# A fitted model's guesses (not simulated directly)

At the ML-r²SCAN+rVV10 level, the (001) surface of HgCd4Se5 (I-4m2) shows an ionization potential of 5.87 eV.

At the ML-r2SCAN level, the (110) surface of cadmium zinc telluride (CdZnTe2) (I-42d) shows an ionization potential of 5.51 eV.